# A fitted model's guesses (not first-principles results)

At the ML-r2SCAN+rVV10 with HSE06 band edges level, Sb(0001) on LiTaO3(11−20) (lithium niobate structure) shows a Φ_Bn of 1.56 eV.
At the ML-hybrid DFT (HSE06) level, Al on Zn's site in Hg2CdZnS4 [I-42m] (remark: further charges may be stable) shows a (+/0) thermodynamic transition level above the valence band edge of 1.36 eV.
According to ML-r2SCAN+U and HSE06, Ca₂In₄Mo₂O₁₃ [P2₁/c, No. 14] has a static dielectric constant κ of 33.1.
According to ML-r2SCAN+rVV10 with HSE06 band edges, cubic InSb(100)/monoclinic ScTaO₄(110), coincidence cell 2 has a valence band step from ScTaO₄ to InSb of 4.34 eV.
At the ML-DFT (r2SCAN) level, a (111)-oriented surface of Ca₈Cs₁₂O₂₅(O₂) [Amm2, No. 38] shows an E_surf of 0.37 J m⁻².
According to ML-DFT (r2SCAN), CuMgBeAlS₄ [I4̄, No. 82] (temperature: 300) has a κ_L (avg., isotopically pure, 300 K, r2SCAN-BTE) of 9.7 W m⁻¹ K⁻¹.
According to ML-r2SCAN0, GaF3 [P-3c1] has a static dielectric constant κ of 5.70.
According to ML-DFT (r2SCAN), MgRu2Sn [P4/mmm] has a plasma energy ħω_p of 6.05 eV.
At the ML-DFT (r2SCAN) level, Li3Sc2AlSi9O24 [Pm] shows a ΔE_f of -3.08 eV/atom.
At the ML-DFT (r2SCAN) level, a-SiO₂/(B,Bi)O_x/a-HfO₂ (B:Bi = 50:50 in the interlayer) (remark: a learned potential made the glass; this method failed a lab check; the HfO2 is largely crystalline) shows a threshold voltage shift of -0.603 V.
According to ML-DFT (r2SCAN), Ba₂MoO₅ [P1, No. 1] has an effective mass (holes) of 9.2 mₑ.
At the ML-r2SCAN+rVV10 level, glassy In₀.₆₉Ti₀.₃₁O₁.₆₅₅ (remark: a learned potential made the glass) shows a tensile modulus of 111 GPa.
According to ML-DFT (r2SCAN), a film of Nb₃Sb on CdTe(001) has a γ_int of 0.90 J m⁻².
At the ML-r2SCAN+D3 level, amorphous Sb41S59 (remark: a learned potential made the glass) shows an estimated gap without tail states of 1.79 eV.
At the ML-DFT (r2SCAN) level, the (111̄) Li₂Cd₃Br₈ surface [C2/m, No. 12] shows a VBM depth below vacuum of 7.29 eV.
At the ML-DFT (r2SCAN) level, Ir2Al3ZnSi4 [I-43m] shows a plasma energy ħω_p of 3.70 eV.